In place of calculations or measurements, all entries below give a machine-learned model's estimate of what the named method would yield. Some random noise has been added.

[estimated DFT (r2SCAN)] The relaxed film-substrate work of separation for Co(0001) on LaScO3(100) with B at 1/2 monolayer coverage between them (remark: not checked against measurements) is 1.5 J m⁻².
Checked the estimated hybrid DFT (HSE06) vacancy-dopant cluster binding energy (amount by which the neutral cluster lies below all its isolated neutral parts) for a complex of one vacancy and one In and three Ga on adjoining lattice sites in germanium (Ge) and got about 3.3 eV.
The entry for one Ta atom in an interstitial position added to a vacancy decorated with four Sn on adjacent substitutional sites in Si records the estimated hybrid DFT (HSE06) neutral-interstitial binding energy as 1.53 eV.
For a substitutional B atom in the interfacial region of NiSi2/SiGe(110) (remark: an idealized interface), estimated DFT (r2SCAN) gives the bulk-to-interface segregation energy as -0.85 eV.
Result for the Au(001)/HfSiO4(100) boundary decorated with Mg at an areal density of 10.2 nm^-2 (remark: this method failed a lab check: a work of adhesion's change between two substrates), estimated r2SCAN+rVV10 level, interfacial work of separation: 1.57 J m⁻².
Estimated DFT (r2SCAN) puts the work of separation (relaxed, with the impurity staying on whichever surface gives the lower energy) for baddeleyite-structured HfO2(111) coated with Ir(111), with H at a dose of 2.1e14 cm^-2 at the boundary (remark: not checked against measurements) at about 0.5 J m⁻².
For the binding energy (positive if they attract) (between neutral defects) of a defect pair of Be substituting for Ge and Sc substituting for Ge (Be(Ge)–Sc(Ge)) in zinc-blende SiGe (ordered mixed crystal), estimated hybrid DFT (HSE06) yields 1.0 eV.
For the interface between Mo(110) and AlPO4(10-12) containing 7.4 atoms of B per square nanometre (remark: this method failed a lab check: a work of adhesion's change between two substrates), we find the estimated r2SCAN+rVV10 interfacial work of separation to be about 0.83 J m⁻².
